amorphous As36Si11Se47Te6 was studied in ML-r2SCAN+D3 (remark: a learned potential made the glass), where its ΔE_f equals -0.10 eV per atom.
Pr6Gd6Zn2Sn (P21/c) was studied in ML-r²SCAN, where its G-modulus equals 21.1 GPa.
Within ML-r2SCAN+rVV10, BaInBTe4 (C2/m) is found to have an electron effective mass m* of 0.52 m₀.
Within ML-r2SCAN with HSE06 band edges, the N_{Si} defect in silicon (Si) (P63/mmc) (remark: further charges may be stable) is found to have a (0/+1) level relative to the valence band maximum of 0.24 eV.
amorphous Al2O3-TiO2-Ta2O5-SiO2 (molar ratio 30.3:53.8:7.6:8.3) was studied in ML-r²SCAN (remark: a learned potential made the glass), where its ΔE_f equals -3.01 eV per atom.
the ZnGeAsP(011) surface (I212121) was studied in ML-rev-vdW-DF2, where its specific surface energy equals 0.89 J/m2.
the Ga0.5In0.5As/In0.5Ga0.5As0.875P0.125 interface, coherently strained to (001)-oriented InP was studied in ML-HSE06 + SOC (remark: this method failed a lab check), where its CBM of In0.5Ga0.5As0.875P0.125 relative to In0.5Ga0.5As equals 0.06 eV.
Within ML-GGA-PBEsol, ordered LiUSi1.5Sn0.5 (C2) is found to have a bulk modulus K of 82 GPa.
BaPbS2 (Amm2) was studied in ML-r²SCAN, where its high-frequency dielectric constant equals 7.31.
Y3Ge5/InP(110) was studied in ML-r²SCAN, where its interfacial energy σ equals -0.19 J/m2.
The N_{O} defect in hafnium orthosilicate (HfSiO4) (I41/amd) was studied in ML-r2SCAN with HSE06 band edges (remark: further charges may be stable), where its (0/+1) level relative to the valence band maximum equals 1.27 eV.
Within ML-HSE, uranyl difluoride (UO2F2) (R-3m) is found to have a high-frequency dielectric constant of 2.66.
amorphous Si69B20P11 oxide was studied in ML-r2SCAN+rVV10 (remark: a learned potential made the glass), where its energy of formation equals -2.80 eV per atom.
Within ML-r2SCAN+rVV10, the Cu(001)–orthorhombic perovskite-structured CaTiO3(100) interface (remark: this method failed a lab check) is found to have an interfacial cleavage energy of 1.05 J/m2.
Within ML-HSE, amorphous SiO2-TiO2 (39 mol% TiO2, balance SiO2) (remark: a learned potential made the glass) is found to have an estimated gap with tail states of 4.64 eV.
Within an ML model of a dielectric-dependent hybrid + SOC, the β-Ga1.5In0.5O3/β-AlGa0.5In0.5O3 interface, coherently strained to (001)-oriented β-AlIn0.5Ga0.5O3 (remark: this method failed a lab check) is found to have a CBM of β-AlIn0.5Ga0.5O3 relative to β-In0.5Ga1.5O3 of 0.44 eV.